crystal & symmetry & system & functional & migration energy [eV] \\
\hline
Sc & P63/mmc & Sc migration by the vacancy mechanism, path: the easiest & ML-r2SCAN on a learned potential's paths & 0.6 \\
Al$_2$Te$_2$S & R-3m, #166 & Al vacancy hopping, ion charge: 3, path: the easiest & ML-r2SCAN+rVV10 on a learned potential's paths & 0.8 \\
Zr$_3$Ta$_{11}$C$_2$N$_{12}$ & P4/mmm, #123 & Ta vacancy hopping, path: the easiest & ML-r2SCAN on a learned potential's paths & 2.9 \\
Sc$_4$RuPd$_2$Sn & R-3m, #166 & diffusion of interstitial Sn, path: the easiest & ML-r2SCAN on a learned potential's paths & 0.5 \\
Li$_8$TaNb$_7$O$_{24}$ & R3, #146 & Li vacancy hopping, ion charge: 1, path: the easiest & ML-HSE06 on a learned potential's paths & 1.2 \\
Mg$_3$SnSb$_2$O$_9$ & P-1, #2 & diffusion of interstitial Sn, ion charge: 2, path: the easiest & ML-HSE06 on a learned potential's paths & 1.1 \\
Pb3Ga3Ge2AsO14 & P21 & Pb migration by the vacancy mechanism, charge: 2, path: the easiest & ML-HSE06 on a learned potential's paths & 1.7 \\
C$_6$H$_{10}$N$_8$O$_{12}$Sr & C2/c, #15 & O vacancy hopping, ion charge: -2, path: the easiest & ML-r2SCAN on a learned potential's paths & 0.9 \\